Pd3PtS4I8 (010) surface (Pmmn) | ML-r2SCAN+rVV10 | ionization potential (IP): 5.61 eV
RbZn7CuO16 (13-3) surface (Cc) | ML-DFT (r2SCAN) | ionization potential (IP): 5.13 eV
Cs3Na3Li2Sb12Se16 (I-4), (310) surface | ML-DFT (r2SCAN) | ionization potential (IP): 4.63 eV
Li4MgN2 (112) surface (Immm) | ML-DFT (r2SCAN) | ionization potential (IP): 2.84 eV
K2CuVS4 (010) surface (Pmn21) | ML-DFT (r2SCAN) | ionization potential (IP): 4.06 eV
RhBO3 (10-14) surface (R-3c) | ML-DFT (r2SCAN) | ionization potential (IP): 6.27 eV
Ga4SnTe7 (10-1) surface (P1) | ML-r2SCAN+rVV10 | ionization potential (IP): 5.19 eV
Li4Ca3BeP4 (105) surface (I4/mmm) | ML-r2SCAN+D4 | ionization potential (IP): 3.37 eV
CuIn2Ta2O9 (001) surface (I4/mmm) | ML-DFT (r2SCAN) | ionization potential (IP): 6.86 eV
KZn2F5 (010) surface (P21/c) | ML-DFT (r2SCAN) | ionization potential (IP): 7.47 eV
Ca3Si3PO2F19 (111) surface (F-43m) | ML-r2SCAN+rVV10 | ionization potential (IP): 8.88 eV
ZrMnO3 (0001) surface (R-3) | ML-r2SCAN+U | ionization potential (IP): 4.78 eV
fluorite-type RaF2 (111) surface | ML-DFT (r2SCAN) | ionization potential (IP): 7.37 eV
tetragonal inverse spinel SnMg2O4 (001) surface | ML-DFT (r2SCAN) | ionization potential (IP): 6.16 eV
InCoBr6 (103) surface (I-4m2) | ML-r2SCAN+rVV10 | ionization potential (IP): 7.09 eV
Mg8Al3CuSe24 (102) surface (Pnnm) | ML-r2SCAN+rVV10 | ionization potential (IP): 5.23 eV
Rb2HfSe3O12 (10-11) surface (R-3m) | ML-DFT (r2SCAN) | ionization potential (IP): 5.62 eV
Cu2ZnBS3Cl (010) surface (Pmn21) | ML-DFT (r2SCAN) | ionization potential (IP): 5.29 eV
AlMoO3 (P21/m), (100) surface | ML-DFT (r2SCAN) | ionization potential (IP): 4.95 eV
AgCdCl3 (100) surface (P21/m) | ML-r2SCAN+D4 | ionization potential (IP): 6.88 eV
Ca2BiTaO6 (01-1) surface (P-1) | ML-DFT (r2SCAN) | ionization potential (IP): 5.28 eV
SiGeO4 (Cmmm), (010) surface | ML-DFT (r2SCAN) | ionization potential (IP): 8.12 eV
K2CdAsS4 (001) surface (I-4) | ML-DFT (r2SCAN) | ionization potential (IP): 4.38 eV
Sc2O3 (101) surface (I-4) | ML-DFT (r2SCAN) | ionization potential (IP): 6.40 eV
HfOBrF (010) surface (Cmcm) | ML-r2SCAN+rVV10 | ionization potential (IP): 7.44 eV
LiBaBr3 (Pnma), (001) surface | ML-DFT (r2SCAN) | ionization potential (IP): 6.84 eV
NaHg2AlTe4 (010) surface (C2221) | ML-DFT (r2SCAN) | ionization potential (IP): 5.30 eV
CsTeTcO7 (010) surface (Cmc21) | ML-r2SCAN+U+rVV10 | ionization potential (IP): 6.38 eV
BaMgSe2 (10-14) surface (R-3m) | ML-DFT (r2SCAN) | ionization potential (IP): 4.54 eV
SrS2 (110) surface (Immm) | ML-DFT (r2SCAN) | ionization potential (IP): 4.57 eV
CdGa2O4 (10-11) surface (R-3m) | ML-DFT (r2SCAN) | ionization potential (IP): 6.16 eV
Ba2OsO4 (001) surface (Pbca) | ML-DFT (r2SCAN) | ionization potential (IP): 1.62 eV